# Values estimated by a neural network for known or invented materials

Zn₂Yb(BO₃)₂Cl (101) (P2₁/m), from the bulk band edges by ML-r2SCAN => VBM depth below vacuum 7.0 eV
Na₃VOS₃ (110) (Cmc2₁), from the bulk band edges by ML-HSE06 => VBM depth below vacuum 6.2 eV
Cs₂Fe₂ZrMo₆O₂₄ (110) (P-1), from the bulk band edges by ML-HSE06 => VBM depth below vacuum 8.6 eV
Ca5Sb3H (P63/mcm), (11-22) surface, from the bulk band edges by ML-HSE06 => VBM depth below vacuum 3.5 eV